strontium chromium carbide (Sr2CrC4) in Cmce by ML-r2SCAN+rVV10 => shear modulus 42.2 GPa